These calculated values have been blurred a little, so none is exact.

Result for Mo0.25W0.75S2 on PtTeS (remark: this method failed a lab check: barrier for holes), approximate r2SCAN+rVV10 with HSE06 band edges level, hole barrier from the bottom layer into the top layer: -1.06 eV.
For PdSe2 on WSe2 (remark: this method failed a lab check: barrier for holes), approximate r2SCAN+rVV10 with HSE06 band edges gives the hole barrier from the bottom layer into the top layer as about 0.8 eV.
The approximate r2SCAN+rVV10 with HSE06 band edges data give the hole barrier from the bottom layer into the top layer for Mo0.5W0.5S2 on PtTe2 (remark: this method failed a lab check: barrier for holes) as about 1.7 eV.
Estimated hole barrier from the bottom layer into the top layer for MoS2 on Mo0.25W0.75S2 (remark: this method failed a lab check: barrier for holes) (approximate r2SCAN+rVV10 with HSE06 band edges): 0.4 eV.
Within approximate r2SCAN+rVV10 with HSE06 band edges, the hole barrier from the bottom layer into the top layer for 1L-MoTeSe/1L-PtTeSe (remark: this method failed a lab check: barrier for holes) comes to about 0.04 eV.
Note on MoTeSe on HfS2 (remark: this method failed a lab check: barrier for holes): hole barrier from the bottom layer into the top layer with approximate r2SCAN+rVV10 with HSE06 band edges is about -0.63 eV.
With exchange and correlation described by approximate r2SCAN+rVV10 with HSE06 band edges, the hole barrier from the bottom layer into the top layer for 1L-LaOCl/1L-MgCl2 (remark: this method failed a lab check: barrier for holes) is -0.6 eV.
In approximate r2SCAN+rVV10 with HSE06 band edges, the hole barrier from the bottom layer into the top layer associated with 1L-HfNI/1L-MoSe2 (remark: this method failed a lab check: barrier for holes) is 0.12 eV.
Turning to ZrSSe on MoTe2 (remark: unreliable, as it has next to no gap; this method failed a lab check: barrier for holes), the approximate r2SCAN+rVV10 with HSE06 band edges hole barrier from the bottom layer into the top layer amounts to 1.04 eV.
Based on approximate r2SCAN+rVV10 with HSE06 band edges, the hole barrier from the bottom layer into the top layer for 1L-BiOCl/1L-WSTe (remark: unreliable, as it has next to no gap; this method failed a lab check: barrier for holes) is estimated at about 3.3 eV.
Estimated hole barrier from the bottom layer into the top layer for WSi2N4 on In2Se3-tet (remark: this method failed a lab check: barrier for holes) (approximate r2SCAN+rVV10 with HSE06 band edges): 0.53 eV.
For reference, the approximate r2SCAN+rVV10 with HSE06 band edges hole barrier from the bottom layer into the top layer for 1L-Sb2Te3/1L-ZrSe3 (remark: this method failed a lab check: barrier for holes) is about -0.5 eV.
